Estimated by a model fitted to DFT

formula; method; remark; work of separation [J/m²]
P-3m1 CaI2(0001) on Fm-3m BaF2(111); ML-predicted r2SCAN+rVV10; -; 0.2
Sn(101) [I4_1/amd] on top of GaAs(110) [F-43m]; ML-predicted r2SCAN+rVV10; this method failed a lab check: work of separation; 0.8
F-43m CuBr(110) on P31c Si3N4(10-10); ML-predicted r2SCAN+rVV10; -; 1.2
LaPt2(110) [Fd-3m] on top of CaNb2O6(100) [Pbcn]; ML-predicted r2SCAN+rVV10; this method failed a lab check: work of separation; 1.8
F-43m GaSb(111)A on Pnma TlAgTe(001); ML-predicted r2SCAN+rVV10; -; 0.6
Au(110) [Fm-3m] on top of CoO(100) [Fm-3m]; ML-predicted r2SCAN+rVV10; this method failed a lab check: work of separation; 1.3
RbHgF3(100) [Pm-3m] on top of HfO2(001) [Pbca]; ML-predicted r2SCAN+rVV10; -; 1.8
Sm(0001) [P6_3/mmc] on top of Sr2Ge(001) [Pnma]; ML-predicted r2SCAN+rVV10; this method failed a lab check: work of separation; 1.3
Re(10-11) [P6_3/mmc] on top of CsICl2(01-12) [R-3m]; ML-predicted r2SCAN+rVV10; this method failed a lab check: work of separation; 2
Pt(111) [Fm-3m] on top of Nb2Se(100) [C2/m]; ML-predicted r2SCAN+rVV10; -; 3.3
YAg(100) [Pm-3m] on top of ZrO2(100) [Pca2_1]; ML-predicted r2SCAN+rVV10; this method failed a lab check: work of separation; 3
C2/m TaTe2(20-1) on P63/mmc Ti2InN(0001); ML-predicted r2SCAN+rVV10; -; 2
GaN(0001)A [P6_3mc] on top of AlTaO4(010) [Pbcn]; ML-predicted r2SCAN+rVV10; -; 1.4
Cu3NbSe4(110) [P-43m] on top of SrTa2O6(100) [Pnma]; ML-predicted r2SCAN+rVV10; -; 1
Pb(111)/SrMoO4(112) interface; ML-predicted r2SCAN+rVV10; this method failed a lab check: a work of adhesion's change between two substrates; 0.4
Co(0001) on N-ended Ti3AlN(001) (antiperovskite structure); ML-predicted r2SCAN+rVV10; this method has passed no lab check, and failed one on pairs that react; 3.5